Calculated results with some random noise added

Q: What does approximate HSE06 give for a pair made of a C vacancy and B at the C position in 3C-SiC?
A: The E(+/0) - E_VBM is 1.57 eV.

Task: estimate the approximate HSE06 result for a pair made of Zr at the Al position and Ca at the Al position in α-Al₂O₃.
Answer: E(2+/+) - E_VBM 0.51 eV